Approximate values from a learned model for materials that may not exist (not first-principles results).

ML-r2SCAN+rVV10 gives a-BaTaOx (Ba:Ta = 79:21) (remark: a learned potential made the glass) a ρ of 6.0 g/cm3.
ML-r2SCAN+rVV10 gives a-Te0.63Zr0.16Zn0.16Hf0.05Ox (remark: a learned potential made the glass) a ρ of 5.6 g/cm3.
ML-r2SCAN+rVV10 gives amorphous B57W43 oxide (remark: a learned potential made the glass) a ρ of 4.0 g/cm3.
ML-r2SCAN+rVV10 gives a-Ge0.65Te0.13Si0.12La0.1Ox (remark: a learned potential made the glass) a ρ of 4.3 g/cm3.
ML-r2SCAN+rVV10 predicts that a-Ti0.63B0.3Hf0.07Ox (remark: a learned potential made the glass) has a ρ of 3.9 g/cm3.
ML-r2SCAN+rVV10 predicts that amorphous Sb26Si12Ge13Te49 (remark: a learned potential made the glass) has a ρ of 5.3 g/cm3.
ML-r2SCAN+rVV10 gives a-Ge–Si–Te–S (37 at.% Ge, 20 at.% Si, 11 at.% Te and 32 at.% S) (remark: a learned potential made the glass) a ρ of 3.6 g/cm3.
ML-r2SCAN+rVV10 gives amorphous silicon boron magnesium oxynitride (B/(Si+B+Mg) = 0.25, Mg/(Si+B+Mg) = 0.1, N/(N+O) = 0.5) (remark: a learned potential made the glass) a ρ of 2.6 g/cm3.
ML-r2SCAN+rVV10 gives a-Ti0.56Al0.24Y0.2Ox (remark: a learned potential made the glass) a ρ of 4.1 g/cm3.
ML-r2SCAN+rVV10 gives a-Ge–As–Sb–Te (11 at.% Ge, 14 at.% As, 64 at.% Sb and 11 at.% Te) (remark: a learned potential made the glass) a ρ of 5.9 g/cm3.
ML-r2SCAN+rVV10 gives a-In–Ge–Se (4 at.% In, 13 at.% Ge and 83 at.% Se) (remark: a learned potential made the glass) a ρ of 4.3 g/cm3.
ML-r2SCAN+rVV10 gives a-Si–Te–Se–S (15 at.% Si, 49 at.% Te, 27 at.% Se and 9 at.% S) (remark: a learned potential made the glass) a ρ of 4.5 g/cm3.
ML-r²SCAN gives Al–W–P metallic glass (55 at.% Al, 40 at.% W and 5 at.% P) (remark: a learned potential made the glass) a ρ of 9.6 g/cm3.
ML-r2SCAN+rVV10 predicts that amorphous Zn84In10Sn6 oxide (remark: a learned potential made the glass) has a ρ of 5.8 g/cm3.
ML-r2SCAN+rVV10 predicts that a-Sb–P–Te–S (44 at.% Sb, 23 at.% P, 3 at.% Te and 30 at.% S) (remark: a learned potential made the glass) has a ρ of 4.5 g/cm3.
ML-r²SCAN gives Fe–Ca–B metallic glass (78 at.% Fe, 6 at.% Ca and 16 at.% B) (remark: a learned potential made the glass) a ρ of 6.7 g/cm3.